Surrogate-model predictions

With ML-estimated r2SCAN+rVV10, we obtain for cubic ZrN (100) deposited on W5Si3-type V₅Si₃ (110) a work of separation of 3.68 J/m².